Estimates from a network trained on simulations for possibly hypothetical materials (not calculations)

With ML-r2SCAN, we obtain for Fe₂TiSi₂ [Pbcm] a crystallographic density D_x of 5.78 g/cm3.
With ML-HSE06, we obtain for BiLiSe₂ [Fd-3m] a predicted direct gap E_g,dir with spin-orbit coupling included of 1.50 eV.